Compound; Space group; Functional; Result
Ti2TcO6; Imma; ML-DFT-HSE06; electronic permittivity 6.4
BeMg3Te4; P-43m; ML-r2SCAN and r2SCAN+rVV10; electronic permittivity 5.5
RbIrSe2; R-3m; ML-DFT-HSE06; electronic permittivity 8
Ba3Fe2O5; Immm; ML-HSE06, on the structure from r2SCAN+U; electronic permittivity 4.6
ThTi2F12; C2/m; ML-DFT-r2SCAN; electronic permittivity 2.7
Rb2ZnV2O7; P-421m; ML-HSE06, on the structure from r2SCAN+U; electronic permittivity 2.9
Tl2ZnSe2; P21/c; ML-DFT-r2SCAN; electronic permittivity by r2SCAN 9
CsRbGeBr6; Fm-3m; ML-DFT-HSE06; electronic permittivity 3.2
C12H12AgCuN3O7; P-1; ML-DFT-HSE06; electronic permittivity 2.9
CsV5S8; Cm; ML-r2SCAN and HSE06; electronic permittivity 9
TeH10C10S2NO10; P-1; ML-DFT-r2SCAN; electronic permittivity 3.1
AgInGeSe4; I-4; ML-r2SCAN and r2SCAN+rVV10; electronic permittivity 7.5
MgGeAsP; Cc; ML-DFT-HSE06; electronic permittivity 9
Lu3P3Se2O; P1; ML-DFT-r2SCAN; electronic permittivity by r2SCAN 10
C12H8Br2FeN4; Pnnm; ML-DFT-HSE06; electronic permittivity 3.1
AgSbP2Te6; R-3; ML-DFT-r2SCAN; electronic permittivity by r2SCAN 17